1. amorphous Al68Si17Ge15 oxide: ML-DFT (r2SCAN) (remark: a learned potential made the glass) static relative permittivity 7.8
2. amorphous Si$_{0.61}$B$_{0.27}$P$_{0.06}$Al$_{0.06}$O$_{0.933}$N$_{0.622}$: ML-DFT (r2SCAN) (remark: a learned potential made the glass) static relative permittivity 5.31
3. amorphous Hf55B19Zr14Ge12 oxide: ML-DFT (r2SCAN) (remark: a learned potential made the glass) static relative permittivity 15.2
4. amorphous Nb90Ba10 oxynitride with 9% N: ML-DFT (r2SCAN) (remark: a learned potential made the glass) static relative permittivity 24.8
5. amorphous Sc56Ti44 oxide: ML-DFT (r2SCAN) (remark: a learned potential made the glass) static relative permittivity 24.8
6. amorphous Y91Si9 oxynitride with 58% N: ML-DFT (r2SCAN) (remark: a learned potential made the glass) static relative permittivity 20.9
7. amorphous As32S6Se62: ML-DFT (r2SCAN) (remark: a learned potential made the glass) static relative permittivity 10.4
8. amorphous Al$_{0.71}$Si$_{0.2}$Y$_{0.09}$O$_{0.507}$N$_{0.729}$: ML-DFT (r2SCAN) (remark: a learned potential made the glass) static relative permittivity 10.5
9. amorphous Si75La22Ca3 oxide: ML-DFT (r2SCAN) (remark: a learned potential made the glass) static relative permittivity 7.9
10. amorphous Sn47In33Ga20 oxide: ML-DFT (r2SCAN) (remark: a learned potential made the glass) static relative permittivity 14.7
11. amorphous B$_{0.7}$Si$_{0.3}$O$_{1.506}$N$_{0.096}$: ML-DFT (r2SCAN) (remark: a learned potential made the glass) static relative permittivity 3.65
12. amorphous Ta54Ga28C18 oxide: ML-DFT (r2SCAN) (remark: a learned potential made the glass) static relative permittivity 12.7
13. amorphous As$_{11}$Si$_{89}$: ML-DFT (r2SCAN) (remark: a learned potential made the glass) static relative permittivity 14.0
14. amorphous Sc$_{0.94}$Al$_{0.06}$O$_{1.186}$N$_{0.209}$: ML-DFT (r2SCAN) (remark: a learned potential made the glass) static relative permittivity 21.0
15. amorphous Zn58W31C11 oxide: ML-DFT (r2SCAN) (remark: a learned potential made the glass) static relative permittivity 11.1
16. amorphous 71.8ZnO-28.2In$_{2}$O$_{3}$ (mol%): ML-DFT (r2SCAN) (remark: a learned potential made the glass) static relative permittivity 14.3